According to ML-r²SCAN, BaMg(BO3)F [Amm2] has a formation energy from the elements of -3.2 eV atom⁻¹. At the ML-r²SCAN level, SrYAlTiO<sub>6</sub> [Pc] shows a formation energy from the elements of -3.5 eV atom⁻¹. At the ML-r²SCAN level, Zn<sub>2</sub>Lu<sub>3</sub>GaSi<sub>2</sub>O<sub>12</sub> [R3m] shows a formation energy from the elements of -3.0 eV atom⁻¹. According to ML-r²SCAN, SrCa<sub>3</sub>Cr<sub>8</sub>Sn<sub>4</sub>S<sub>20</sub> [P6<sub>3</sub>/mmc] has a formation energy from the elements of -1.2 eV atom⁻¹.